Estimates, from a fitted model

Columns: ML-estimated fundamental gap [eV]; ML-estimated thermal conductivity κ [W/(m K)]; ML-estimated average atomic volume [Å^3]; ML-estimated optical dielectric constant; ML-estimated Debye characteristic temperature [K]
Li₀.₉₇Na₀.₀₃B₃O₅: 7.6 4.24 9.07 2.5 664
cesium magnesium gallium selenide CsMg₄Ga₅Se₁₂: 2.7 1.26 26.0 5.2 212
La₁.₈LiSr₀.₂MoO₆ (space group P2₁/c): 1.1 1.95 12.72 4.7 416
Pb₀.₄Ba₀.₁₂Ca₀.₁₈Sr₀.₃MoO₄: 3.5 1.73 14.61 4.2 301
LaBi₀.₉₈Nd₀.₀₂Fe₂O₆: 2.1 2.76 12.42 6.2 389
Y(CuS)₃: 1.7 1.33 17.66 8 306
potassium palladium ruthenium sulfide K₄PdRu₂S₈ (space group P-1): 1.2 1.78 24.9 5.5 207
Hg₄NdB₃O₁₀ (space group Cm): 3.0 1.42 13.31 3.8 249
Na₃PS₃.₉Se₀.₁ (space group Fddd): 3.4 1.16 21.9 3.9 267
Y₃Al₀.₃Ga₀.₂SiS₇: 2.7 1.28 20.9 6.0 343
lithium sodium iodide Li₀.₈Na₀.₂I: 5.7 0.74 28.8 3.6 185
Ga₄Te₃Pb: 0.77 3.88 27.8 13 176
Rb2CoAgBr6: 1.7 0.470 30.1 4.4 142
CsNdCdSe3: 2.5 0.79 32.2 5.3 163
K₀.₈Fe₁.₆S₀.₁₂Se₁.₈₈ (space group I4/m): 0.53 1.53 23.7 6.5 188
CdIn₄Sb₄S: 0.36 2.57 32.1 13 193
Cu0.1Cd0.9H2O2: 3.6 3.30 9.76 3.1 318
Gd1.98La0.02O3: 5.4 4.15 15.76 3.9 366
BaLa₁.₉₇Ho₀.₀₃MnO₅: 2.7 1.76 15.79 4.3 338
barium cadmium phosphide Ba₂.₂₂Cd₀.₇₈P₂: 1.2 1.06 31.2 9 216
calcium aluminum oxide Ca₀.₉Al₀.₁O: 6.7 7.0 13.44 3.4 641
K9Tm0.25Bi12.75S24: 1.3 0.77 27.5 9 202
Sr3P0.2As1.8O8: 5.3 2.04 14.40 3.0 393
silver iron tin telluride Ag₂FeSnTe₄: 0.65 1.00 30.6 12 160
K₂Sn₀.₂₅Ge₀.₇₅Si₃O₉: 6.2 2.29 13.42 2.5 536
cesium rubidium zirconium bromide Cs₀.₁₄Rb₁.₈₆ZrBr₆ (space group Fm-3m): 3.4 0.53 34.4 3.2 133
indium aluminum zinc oxide InAlZnO₄: 4.0 10.4 11.20 3.5 532
aluminum gallium phosphide Al₀.₁₁Ga₀.₈₉P: 2.3 27.6 20.3 9 443
Ca0.08Ba0.92GeN2: 3.2 4.26 16.06 5.2 361
SiAg₈S₂O₄: 1.4 0.52 15.95 6.1 189
CoP₂Pb₂O₈: 3.5 1.42 13.72 3.6 313
KCd2Ta3O10: 3.7 1.74 13.68 4.1 375